crystal & symmetry & functional & remark & minimum lattice contribution to the thermal conductivity [W/m·K] \\
\hline
Cr3 Li1 O16 P3 & P-1, triclinic & ML-r2SCAN+U & - & 1.29 \\
Al12 O27 Zr8 & P-1, triclinic & ML-r2SCAN+U & - & 1.92 \\
Au2 Pd5 Rh1 & I4/mmm, tetragonal & ML-r2SCAN & probably metallic, and in good metals electrons carry most of the heat & 0.743 \\
Al2 Ca5 Mg8 Sc5 & Imm2, orthorhombic & ML-r2SCAN & probably metallic, and in good metals electrons carry most of the heat & 0.765 \\
Bi4 Cu1 Ga1 & I-4, tetragonal & ML-r2SCAN+rVV10 & probably metallic, and in good metals electrons carry most of the heat & 0.284 \\
Gd3Ge6Ru7Rh3C & P1 & ML-r2SCAN & probably metallic, and in good metals electrons carry most of the heat & 0.95 \\
Cu2 In1 La2 & Immm, orthorhombic & ML-r2SCAN & probably metallic, and in good metals electrons carry most of the heat & 0.449 \\
Ag1 Ga1 Ge1 O4 & I-4, tetragonal & ML-r2SCAN & - & 0.786 \\
Al1 Au2 Ir2 Ti2 Zn1 & P-4m2, tetragonal & ML-r2SCAN & probably metallic, and in good metals electrons carry most of the heat & 0.689 \\
C$_{12}$H$_{14}$N$_2$O$_4$S & Pc, monoclinic & ML-r2SCAN+rVV10 & - & 1.01 \\
Ba1 Ca1 Sb2 Sn1 & Cmc2$_1$, orthorhombic & ML-r2SCAN+rVV10 & probably metallic, and in good metals electrons carry most of the heat & 0.343 \\
ScRuZn6 & P4/mmm & ML-r2SCAN & probably metallic, and in good metals electrons carry most of the heat & 0.89 \\
Ba4 Dy5 Ni2 & Pbam, orthorhombic & ML-r2SCAN & probably metallic, and in good metals electrons carry most of the heat & 0.268 \\
Ga4 Sr3 & Immm, orthorhombic & ML-r2SCAN & probably metallic, and in good metals electrons carry most of the heat & 0.497 \\
B2 Cl1 K2 O9 V1 & C2/m, monoclinic & ML-r2SCAN & - & 0.92 \\
B2 K1 S6 Sb1 & P1, triclinic & ML-r2SCAN & - & 0.586 \\
CrPd6Si & P-3m1 & ML-r2SCAN & probably metallic, and in good metals electrons carry most of the heat & 0.84 \\
Ge4 La2 Pd1 Rh3 & P-4m2, tetragonal & ML-r2SCAN & probably metallic, and in good metals electrons carry most of the heat & 0.652 \\
Sr3LaEu2O8 & Amm2 & ML-r2SCAN+U & probably metallic, and in good metals electrons carry most of the heat & 0.97 \\
Ba5 Bi3 P2 Si1 & Cmcm, orthorhombic & ML-r2SCAN & probably metallic, and in good metals electrons carry most of the heat & 0.326 \\
Ca1 Mn5 O12 & P1, triclinic & ML-r2SCAN+U & - & 1.35 \\
C2 Sc1 Ta1 & R-3m, rhombohedral & ML-r2SCAN & probably metallic, and in good metals electrons carry most of the heat & 1.81 \\
In3 Zn1 Zr2 & Cmmm, orthorhombic & ML-r2SCAN & probably metallic, and in good metals electrons carry most of the heat & 0.738 \\
Ag1 S1 Se1 Y1 & P2$_1$, monoclinic & ML-r2SCAN & - & 0.625 \\
Ir1 La2 Sn1 & Cmcm, orthorhombic & ML-r2SCAN & probably metallic, and in good metals electrons carry most of the heat & 0.404 \\
Sc3NiGa2C & Fd-3m & ML-r2SCAN & probably metallic, and in good metals electrons carry most of the heat & 1.30 \\
SrScF5 & Imm2 & ML-r2SCAN+U & - & 1.02 \\
Fe1 Li2 O20 Tm6 W3 & I4$_1$/amd, tetragonal & ML-r2SCAN+U & - & 1.20 \\
Co1 Pt1 Sn2 Y4 & Cmcm, orthorhombic & ML-r2SCAN & probably metallic, and in good metals electrons carry most of the heat & 0.569 \\
Ca1 Ni2 Zr3 & Fm-3m, cubic & ML-r2SCAN & probably metallic, and in good metals electrons carry most of the heat & 0.708 \\
Ag4 Ta3 Ti1 & P4/mmm, tetragonal & ML-r2SCAN & probably metallic, and in good metals electrons carry most of the heat & 0.680 \\
Fe5 P4 Pa3 & Pm, monoclinic & ML-r2SCAN & probably metallic, and in good metals electrons carry most of the heat & 0.97 \\